# A fitted model's guesses (not first-principles results)

orthorhombic ordered SrGa1.5Al0.5 (Fmmm) / ML-r²SCAN / plasma frequency 3.39 eV
tetragonal BeHgTe2 (P42/m), H interstitial / an ML model of the study of a defect (r²SCAN+rVV10, against HSE06's band edges) (remark: further charges may be stable) / defect's formation energy in mid-gap, under the growth that favours it 1.49 eV
a-ZrO2 with a crystalline HfVN2 overlayer, with 7 O/nm² at the interface / ML-r²SCAN (remark: a learned potential made the glass; this method failed a lab check) / effective work function 4.52 eV
Ni(001) on TiSi2(111) (C54 structure) / ML-r²SCAN+rVV10 (remark: this method failed a lab check) / work of separation 4.25 J/m²
trigonal Ho3S12Sc4Y (P-31m) / ML-HSE (remark: 4f levels left out) / estimated band gap 2.73 eV
P41212 Ti5Si4(001) on P213 RuSi(100) / ML-r²SCAN+rVV10 with HSE06 band edges (remark: this method failed a lab check) / electron barrier 0.44 eV
cubic Al16Ca7O32Zn (P-43m) / ML-r²SCANh / estimated band gap 5.66 eV
monoclinic BiVO4(010)/cubic SrZrO3(100) heterojunction / ML-r²SCAN+rVV10 with HSE06 band edges / valence offset (film less substrate) -0.16 eV
CdCuF6 (R-3) / ML-r²SCAN+U / formation energy -1.67 eV/atom
BaGd2O4 (Pnma), O migration by the vacancy mechanism, charge: -2, path: the easiest / ML-r²SCAN on a learned potential's paths / migration barrier 0.55 eV
monoclinic Ga24O48Pb5Sn (P2/m), (101) slab / ML-r²SCAN / ionization potential 7.68 eV
Mg3NbZn3 (C2/m) / ML-r²SCAN / shear modulus 31.2 GPa
cubic PbPt6Sn3Y (F-43m) / ML-r²SCAN+rVV10 / formation energy -0.61 eV/atom
Sc2Ni2Zn3 (C2/m) / ML-r²SCAN / plasma frequency 4.22 eV
BaSnAl2S6 (R-3) / ML-r²SCAN / formation energy -1.29 eV/atom
Cu2HgBeO5 (P21/c) / ML-HSE / estimated band gap 1.73 eV
LaYMgO4 (P-1) / ML-r²SCAN / static dielectric constant 18.5
Zr2Rh on H-terminated diamond(111) / ML-r²SCAN with HSE06 band edges (remark: this method failed a lab check) / electron barrier 4.13 eV
YAlO3(010)–Ag(111) interface / ML-r²SCAN+rVV10 with HSE06 band edges / electron barrier 4.25 eV
melt-quenched amorphous HfZrLaOx (Hf:Zr:La = 37:33:30) / ML-r²SCAN+rVV10 (remark: a learned potential made the glass) / formation energy -3.74 eV/atom
Mg5CoPd4 (P4/mmm) / ML-r²SCAN / shear modulus 45.2 GPa
As(01-12) contact to ML PdSe2 / ML-r²SCAN+rVV10 / unrelaxed work of separation 0.35 J/m²
orthorhombic AgK2O2Rb (Pnnm) / ML-r²SCAN+rVV10 / shear modulus 13.7 GPa
melt-quenched amorphous Ge–Te–Se (23 at.% Ge, 31 at.% Te and 46 at.% Se) / ML-r²SCAN+rVV10 (remark: a learned potential made the glass) / Young's modulus 16.0 GPa